Neural-network predictions for materials that may not exist (not calculations)

## Sn2SiSb3 (C2/m, monoclinic), Te-on-Sb substitution, at the defect's most favorable μ limit
ML-r²SCAN+rVV10 with HSE06 band edges results
remark: further charges may be stable
midgap formation energy: 0.70 eV

## GeSi7 (P-43m, cubic), Sb-on-Ge substitution
ML-hybrid DFT (HSE06) results
remark: further charges may be stable
(0/-) charge transition level above the VBM: 1.40 eV

## BiGaCr2S6 (P21/m)
ML-r²SCAN and PBEsol+U results
static ε_r: 17.0

## niobium-zirconium-silicon glass (76 at.% Nb, 12 at.% Zr and 12 at.% Si)
ML-DFT (r2SCAN) results
remark: a learned potential made the glass
mass density: 7.61 g/cc

## ZnIn2Se3S (P1, triclinic), N-on-S substitution
ML-hybrid DFT (HSE06) results
remark: further charges may be stable
(+/0) charge transition level above the VBM: 0.09 eV

## Si0.9375Sn0.0625/In0.4375Ga0.5625As0.0625P0.9375 heterojunction, strained to Si0.75Ge0.25 (001)
ML-HSE06 + spin-orbit coupling results
remark: this method failed a lab check
barrier height for holes going from Si0.9375Sn0.0625 to In0.4375Ga0.5625As0.0625P0.9375: 0.15 eV

## AlSb/InAs0.6875P0.3125 heterojunction, strained to In0.25Al0.0625Ga0.6875As (110)
ML-HSE06 + spin-orbit coupling results
remark: this method failed a lab check
barrier height for holes going from AlSb to InAs0.6875P0.3125: 0.50 eV

## Ag3Cu3P2S8 (P1, triclinic), Sr-on-Ag substitution
an ML model of the study of a defect (r²SCAN, against HSE06's band edges) results
remark: further charges may be stable
formation energy of the defect with the Fermi level at mid-gap, under growth conditions that favour it: 1.83 eV

## Hf2Te3 (P63/mmc, hexagonal)
ML-r²SCAN+rVV10 results
compression modulus: 38.0 GPa

## amorphous La39Zr32Ni29 oxynitride with 44% N
ML-r²SCAN with HSE06's shift results
remark: a learned potential made the glass; this method failed a lab check
estimated optical band gap E_g from the Tauc plot: 2.99 eV

## Sr-Si-Ti-O glass (cation ratio Sr:Si:Ti = 59:35:6)
ML-DFT (r2SCAN) results
remark: a learned potential made the glass
formation energy per atom (ΔE_f): -3.21 eV atom⁻¹

## Cu(111)/BaWO4(101) (scheelite type) interface
ML-r²SCAN+rVV10 results
remark: this method failed a lab check
interface separation energy: 0.48 J m⁻²

## CoS2(100) [Pa-3]/Bi12SiO20(110) [I23]
ML-r²SCAN+rVV10 with HSE06 band edges results
remark: this method failed a lab check
Schottky barrier to the conduction band: 1.56 eV

## GaAs(100) with a NbGe2 overlayer
ML-DFT (r2SCAN) results
interfacial energy σ: 1.18 J m⁻²

## Ga2SbOCl7 (P21/m, monoclinic)
ML-r²SCAN+rVV10 results
average electron effective mass: 3.4 m₀

## K2VOsRuO9 (P-1)
ML-hybrid DFT (HSE06) results
estimated band-gap energy: 1.51 eV